However they are worded, all statements below give machine-learned estimates of the named method's results, not calculations or measurements. Some random noise has been added.

ML-r2SCAN predicts the solute segregation energy (energy with the dopant at its preferred interface site less that with it in the semiconductor) for the B-on-Si substitution at the SiGe (110) face beneath a layer of NiSi2 (remark: an idealized interface) to be -0.7 eV.
Density functional theory with ML-r2SCAN puts the energy of segregation (dopant at the optimal interface site minus dopant in the semiconductor) for a single C interstitial located at the Si (111)/Pd5B2 boundary (remark: an idealized interface) at -1.6 eV.
[ML-r2SCAN] The segregation energy per dopant atom for Sb substituting for Si where Ca meets SiGe (110) (remark: an idealized interface) is -1.28 eV.
Our ML-r2SCAN estimate of the solute segregation energy (energy with the dopant at its preferred interface site less that with it in the semiconductor) for the F_i defect at the LaGe (relaxed from COD 7222537)/Ge (110) interface (remark: an idealized interface) is -3.0 eV.
